GaIn2IrPZr (space group Pnma, no. 62) was studied in ML-r²SCAN, where its optical absorption per unit volume of a small spherical particle in water between 400 and 700 nm equals 11.4 μm²/μm³.
CoP4Pt3 (space group Pm, no. 6) was studied in ML-r²SCAN, where its optical absorption per unit volume of a small spherical particle in water between 400 and 700 nm equals 10.0 μm²/μm³.
Within ML-r²SCAN, GaPdSr2 (space group Fmmm, no. 69) is found to have an optical absorption per unit volume of a small spherical particle in water between 400 and 700 nm of 40.3 μm²/μm³.
Within ML-r²SCAN, AsHf2InIrPt2 (space group Pmma, no. 51) is found to have an optical absorption per unit volume of a small spherical particle in water between 400 and 700 nm of 11.1 μm²/μm³.
TiAgZn6 (space group P63/mmc) was studied in ML-r²SCAN, where its optical absorption per unit volume of a small spherical particle in water between 400 and 700 nm equals 11.6 μm²/μm³.
Ag8Al2La (space group Imm2, no. 44) was studied in ML-r²SCAN, where its optical absorption per unit volume of a small spherical particle in water between 400 and 700 nm equals 23.3 μm²/μm³.
BaLaY3Si4 (space group C2/m) was studied in ML-r²SCAN, where its optical absorption per unit volume of a small spherical particle in water between 400 and 700 nm equals 15.2 μm²/μm³.
Within ML-r²SCAN, ZnHf4Se8 (space group P3) is found to have an optical absorption per unit volume of a small spherical particle in water between 400 and 700 nm of 7.52 μm²/μm³.
Ca2SiTe (space group R3m, no. 160) was studied in ML-r2SCAN+rVV10, where its optical absorption per unit volume of a small spherical particle in water between 400 and 700 nm equals 10.5 μm²/μm³.
Within ML-r²SCAN, Co4HgS8 (space group F-43m, no. 216) is found to have an optical absorption per unit volume of a small spherical particle in water between 400 and 700 nm of 15.4 μm²/μm³.
Within ML-r²SCAN, Cu2F3 (space group Imm2, no. 44) is found to have an optical absorption per unit volume of a small spherical particle in water between 400 and 700 nm of 5.04 μm²/μm³.
Within ML-r²SCAN, AgCaCoSi (space group P4/nmm, no. 129) is found to have an optical absorption per unit volume of a small spherical particle in water between 400 and 700 nm of 27.4 μm²/μm³.
Within ML-r²SCAN, Mo5Ru3 (space group Cmmm, no. 65) is found to have an optical absorption per unit volume of a small spherical particle in water between 400 and 700 nm of 7.51 μm²/μm³.
Within ML-r²SCAN, Ga3Mg3Zn (space group P6_3/m, no. 176) is found to have an optical absorption per unit volume of a small spherical particle in water between 400 and 700 nm of 4.60 μm²/μm³.
Within ML-r²SCAN, Sc3Al4Bi8Os10Ru5 (space group P-6) is found to have an optical absorption per unit volume of a small spherical particle in water between 400 and 700 nm of 9.5 μm²/μm³.
PPt3Sc23Se15Te4 (space group P2_1/c, no. 14) was studied in ML-r²SCAN, where its optical absorption per unit volume of a small spherical particle in water between 400 and 700 nm equals 18.1 μm²/μm³.
Within ML-r2SCAN+rVV10, BaLaPdRh (space group R3m, no. 160) is found to have an optical absorption per unit volume of a small spherical particle in water between 400 and 700 nm of 15.4 μm²/μm³.
Within ML-r2SCAN+rVV10, BaHf4Se8 (space group R-3m, no. 166) is found to have an optical absorption per unit volume of a small spherical particle in water between 400 and 700 nm of 7.54 μm²/μm³.
Within ML-r²SCAN, B3Co4In (space group R-3m) is found to have an optical absorption per unit volume of a small spherical particle in water between 400 and 700 nm of 15.8 μm²/μm³.
Within ML-r²SCAN, Ti3FeCo2N (space group Fd-3m) is found to have an optical absorption per unit volume of a small spherical particle in water between 400 and 700 nm of 11.9 μm²/μm³.
Within ML-r²SCAN, Co9Fe3MnSn6Sr3 (space group I-4m2, no. 119) is found to have an optical absorption per unit volume of a small spherical particle in water between 400 and 700 nm of 17.8 μm²/μm³.
Ca3Cu2In9 (space group Immm, no. 71) was studied in ML-r²SCAN, where its optical absorption per unit volume of a small spherical particle in water between 400 and 700 nm equals 12.0 μm²/μm³.
S2SbSiZr2 (space group P-4m2, no. 115) was studied in ML-r²SCAN, where its optical absorption per unit volume of a small spherical particle in water between 400 and 700 nm equals 11.5 μm²/μm³.
Within ML-r²SCAN, B2FeRu5Ti2 (space group P4/mbm, no. 127) is found to have an optical absorption per unit volume of a small spherical particle in water between 400 and 700 nm of 7.90 μm²/μm³.